Surrogate-model predictions for possibly hypothetical materials (not calculations).

[ML-r2SCAN with HSE06 band edges] Er5Si3 on Si(111), with segregated Sn (remark: this method failed a lab check; 4f levels left out): ΦBn = 0.30 eV